Estimates for ideal, clean interfaces

## I4/mmm Pt2Si(101) on Fm-3m Th(100)
ML-predicted r2SCAN+rVV10 results
work of interfacial separation: 3.7 J/m²

## V(110) on top of TiSi-terminated Mn5Si3-type Ti5Si3(10−11)
ML-predicted r2SCAN+rVV10 results
remark: this method has passed no lab check, and failed one on pairs that react
work of separation (WoS): 3.94 J/m²

## Co2AlSi2(0001) (P-3m1) on K2PtCl6(110) (Fm-3m)
ML-predicted r2SCAN+rVV10 results
remark: this method failed a lab check: work of separation
work of interfacial separation: 0.4 J/m²

## Fm-3m Pd(100) on C2/m Gd3BiO3(100)
ML-predicted r2SCAN+rVV10 results
remark: this method failed a lab check: work of separation
work of interfacial separation: 2.78 J/m²

## PbClF(001) (P4/nmm) on BaTiO3(100) (P4mm)
ML-predicted r2SCAN+rVV10 results
work of interfacial separation: 0.77 J/m²

## Ag2BaSnSe4(001) (I222) on AgYTe2(100) (P-421m)
ML-predicted r2SCAN+rVV10 results
work of interfacial separation: 0.51 J/m²

## Ar(110) (Fm-3m) on TlI(001) (Cmcm)
ML-predicted r2SCAN+rVV10 results
work of interfacial separation: 0.12 J/m²

## P-6m2 LiPd(10-10) on P-3m1 SrMg2Sb2(0001)
ML-predicted r2SCAN+rVV10 results
remark: this method failed a lab check: work of separation
work of interfacial separation: 1.92 J/m²

## I41/amd MoB(001) on P63/mcm Ti5Si3(10-10)
ML-predicted r2SCAN+rVV10 results
work of interfacial separation: 4.63 J/m²

## TbHg(110) (Pm-3m) on K2HgO2(001) (I4/mmm)
ML-predicted r2SCAN+rVV10 results
remark: this method failed a lab check: work of separation
work of interfacial separation: 1.56 J/m²

## Ge3N4(10-10) (P31c) on SrN6(011) (Fddd)
ML-predicted r2SCAN+rVV10 results
work of interfacial separation: 0.92 J/m²

## Pnma BiF3(101) on P-3m1 Mg3Sb2(10-11)
ML-predicted r2SCAN+rVV10 results
work of interfacial separation: 0.97 J/m²